# Properties predicted by machine learning for materials that may not exist

[ML-r2SCAN meta-GGA] cubic Cs2AlReC6N6 (space group Fm-3m): electronic permittivity by r2SCAN = 3.46
[ML-HSE06 hybrid DFT] Na3BiCl6 (space group P21/c): electronic permittivity = 3.03
[ML-r2SCAN meta-GGA] tetragonal Ce4Si2O7S3 (space group I4_1/amd): electronic permittivity = 5.01
[ML-HSE06 hybrid DFT] tetragonal YOCl (space group P4/nmm): electronic permittivity = 3.74
[ML-HSE06 hybrid DFT] orthorhombic perovskite GaNdO3: electronic permittivity = 4.21
[ML-HSE06 hybrid DFT] monoclinic VNbNa3O7 (space group P2_1): electronic permittivity = 3.08
[ML-r2SCAN+U+rVV10 and HSE06] AgFe2Cl6 (space group C2): electronic permittivity = 3.59
[ML-r2SCAN+U and HSE06] Al4Cd3Sn2O15 (space group Cmcm): electronic permittivity = 3.55
[ML-HSE06 hybrid DFT] rhombohedral PtBaF6 (space group R-3m): electronic permittivity = 2.60
[ML-r2SCAN meta-GGA] NaPSeS (space group P21): electronic permittivity by r2SCAN = 5.39
[ML-r2SCAN meta-GGA] LiNbCoAl (space group F-43m): electronic permittivity = 26.2
[ML-r2SCAN meta-GGA] tetragonal La2Li2Na6TeO9 (space group I-42d): electronic permittivity = 3.63
[ML-r2SCAN and r2SCAN+rVV10] monoclinic Sr4Hf3H14C10S12 (space group C2/m): electronic permittivity = 4.08
[ML-r2SCAN meta-GGA] orthorhombic CuLuBaSe3 (space group Cmcm): electronic permittivity by r2SCAN = 6.81
[ML-r2SCAN meta-GGA] CaZn(SeO3)2 (space group P21/c): electronic permittivity = 3.16
[ML-r2SCAN meta-GGA] monoclinic ZrAgKTe3 (space group P2_1/m): electronic permittivity = 9.4